At the ML-DFT-r2SCAN level, La12Co6Ge (Im-3) shows an energy of formation of -0.07 eV per atom. At the ML-r2SCAN+rVV10 level, Zn4ON2 (P-421m) shows an energy of formation of -0.50 eV per atom. At the ML-HSE06+D3 level, W2MoSe4S2 (R3m) shows an energy of formation of -0.74 eV per atom. According to ML-DFT-r2SCAN, orthorhombic B1 Be1 Co1 Ho1 Ni2 (Cmmm, orthorhombic) has an energy of formation of -0.42 eV per atom. According to ML-DFT-r2SCAN, tetragonal Ge1 Ru4 Sn3 Sr2 (P-4m2, tetragonal) has an energy of formation of -0.29 eV per atom. At the ML-r2SCAN+rVV10 level, tetragonal Br7 Fe1 Ta3 (I-42m, tetragonal) shows an energy of formation of -0.78 eV per atom. According to ML-r2SCAN+U, triclinic Ge1 La1 O6 Sr1 Ti1 (P1, triclinic) has an energy of formation of -3.10 eV per atom. At the ML-r2SCAN+rVV10 level, monoclinic Ce1 Na1 Rb1 S3 (P2_1/m, monoclinic) shows an energy of formation of -1.77 eV per atom. According to ML-DFT-r2SCAN, rhombohedral La1 Y3 (R-3m, rhombohedral) has an energy of formation of 0.05 eV per atom. According to ML-DFT-r2SCAN, tetragonal Ho1 Ni4 Zn8 (I4/mmm, tetragonal) has an energy of formation of -0.30 eV per atom. According to ML-DFT-r2SCAN, In3CrO6 (C2/m) has an energy of formation of -1.94 eV per atom. At the ML-DFT-r2SCAN level, tetragonal Al10 Hf1 Mg2 Zr1 (I4/mmm, tetragonal) shows an energy of formation of -0.25 eV per atom.